Values estimated by a neural network for real and hypothetical materials (not first-principles results)

* NbMg7F16 (space group Immm), (100) surface: ML-r2SCAN+U valence band maximum below the vacuum level 4.17 eV